Surrogate-model predictions

## 3C-SiC, Ga-H pair (Ga_{C}–H_{i})
ML-predicted HSE06 results
binding energy (positive if they attract) (between neutral defects): 2.56 eV

## cubic BN, I-Sr pair (I_{N}–Sr_{B})
ML-HSE06 results
binding energy (positive if they attract) (I_N(0) + Sr_B(-1) → I_N–Sr_B(-1)): 1.36 eV

## wurtzite AlN (space group P63mc), Ti on Al's site next to interstitial H
estimated HSE06 results
binding energy (positive if they attract) (Fermi level at the conduction band's bottom): 0.02 eV

## Si, Si vacancy neighboring interstitial vanadium
surrogate HSE06 results
binding energy (positive if they attract) (between neutral defects): 3.05 eV

## m-ZrO2, Ge-Zn pair (Ge_{Zr}–Zn_{Zr})
ML-estimated HSE06 results
binding energy (positive if they attract) (between neutral defects): 0.66 eV

## molybdenite (MoS2) (space group P63/mmc), Hf-P pair (Hf_{Mo}–P_{S})
estimated HSE06 results
binding energy (positive if they attract) (between neutral defects): 0.4 eV

## rutile TiO2, Nb-Be pair (Nb_{Ti}–Be_{i})
ML-HSE06 results
binding energy (positive if they attract) (Nb_Ti(+1) + Be_i(+2) → Nb_Ti–Be_i(+3)): -0.03 eV

## tungstenite (WS2) (space group P63/mmc), Ga-P pair (Ga_{W}–P_{S})
surrogate HSE06 results
binding energy (positive if they attract) (Fermi level at the conduction band's bottom): -1.3 eV